Estimates from a network trained on simulations for possibly hypothetical materials (not simulated directly).

ML-r2SCAN+rVV10 gives the (10-14) surface of RhSi (space group R-3) a surface formation energy of 1.91 J m⁻².

ML-DFT-r2SCAN gives Hf₂Pd in contact with InAlAs₂ (110) an interfacial energy γ of 0.37 J m⁻².

an ML model of a dielectric-dependent hybrid+SOC gives KTaO3/SrSn0.25Ti0.75O3 on PbHfO3(001) (remark: this method failed a lab check) a VBM of KTaO₃ relative to SrSn₀.₂₅Ti₀.₇₅O₃ of -0.04 eV.

ML-DFT-r2SCAN gives YHfGe₂ (space group P-31m) an enthalpy of formation of -0.80 eV/atom.

ML-HSEsol gives SrCdSeS (space group R3m) an enthalpy of formation of -1.48 eV/atom.

ML-DFT-r2SCAN gives Ba₃LaO₄ (space group C2/m) a rigidity modulus of 43.5 GPa.

ML-r2SCAN with hybrid band edges gives a-Ta₀.₆Si₀.₄O₁.₆₇N₀.₄₂ in contact with MoSe₂ monolayer (remark: a learned potential made the glass; this method failed a lab check) a CBM of Ta₀.₆Si₀.₄O₁.₆₇N₀.₄₂ relative to MoSe₂ of 0.72 eV.

ML-DFT-r2SCAN gives crystalline Mo3HfN4 on amorphous ZrO2 with 7 O/nm² between them (remark: a learned potential made the glass; this method failed a lab check) an effective gate work function φ_m,eff of 4.81 eV.

ML-DFT-HSE06 gives Hg₃TeS₂ (space group Imm2) a predicted bandgap of 0.00 eV.

ML-DD-RSH-CAM predicts that a S vacancy defect in SiS₂ (silicon(IV) sulfide) (space group P2₁/c) (remark: further charges may be stable) has a transition level ε(0/-) measured from the VBM of 4.17 eV.

ML-DFT-r2SCAN gives VGe₂ in contact with SiGe (001) an interfacial energy γ of 1.16 J m⁻².

ML-r2SCAN+rVV10 with HSE06 band edges predicts that a Ga vacancy defect in AgCuInGaTe₄ (space group I-4) (remark: further charges may be stable) has a transition level ε(0/-) measured from the VBM of 0.07 eV.